V₁₆Mo₁₆O₈₇Se in Cm, (001)-oriented surface, from the bulk band edges by ML-HSE06 hybrid DFT → ionization energy 8.16 eV
YMg₃N₄ in R3̄m, (011̄5)-oriented surface by ML-r2SCAN meta-GGA → work function 3.56 eV
ZnSiN₂ (100)/GdNbO₄ (110) heterostructure by ML-r2SCAN+rVV10 with HSE06 band edges (remark: 4f levels left out) → valence offset (film less substrate) 1.30 eV
K₂MnNb₂V₂O₁₂ in Pna2₁, (010)-oriented surface by ML-r2SCAN+U → ionization energy 5.27 eV
Y3ScO6 in Ia-3, Mn on Sc's site by ML-r2SCAN with HSE06 band edges (remark: further charges may be stable) → transition level above valence band (0/-1) 2.91 eV
LaBiV₂O₈ in I4̄m2 by ML-r2SCAN meta-GGA → static permittivity 33.2
Mn6N in Pmma by ML-r2SCAN meta-GGA → bulk modulus 88 GPa
Ni₃Mg in Pm3̄m, (100)-oriented surface by ML-r2SCAN meta-GGA → surface energy 1.96 J/m2